{"formula": "LaLuO2Te", "sg": "I4mm", "xc": "ML-HSE06", "high-frequency dielectric constant ε∞": 6.17}
{"formula": "Sn2(PO4)Cl", "sg": "Cmcm", "xc": "ML-HSE06", "high-frequency dielectric constant ε∞": 3.96}
{"formula": "ZrCaLaBiO6", "sg": "Pc", "xc": "ML-r²SCAN", "clamped-ion permittivity ε∞ computed with the r2SCAN functional": 4.88}
{"formula": "Hf2Ge8O3F27", "sg": "Cmce", "xc": "ML-r²SCAN", "high-frequency dielectric constant ε∞": 2.43}
{"formula": "Ta3Cu16Ag3Bi2S20", "sg": "P3m1", "xc": "ML-HSE06", "high-frequency dielectric constant ε∞": 6.54}
{"formula": "RaLa2O4", "sg": "Pnma", "xc": "ML-HSE06, on the structure from r²SCAN", "ε∞ (HSE06)": 4.00}
{"formula": "SrAl2(P2O7)2", "sg": "Pnn2", "xc": "ML-r²SCAN", "high-frequency dielectric constant ε∞": 2.53}
{"formula": "PIO5", "sg": "Cc", "xc": "ML-HSE06", "high-frequency dielectric constant ε∞": 3.59}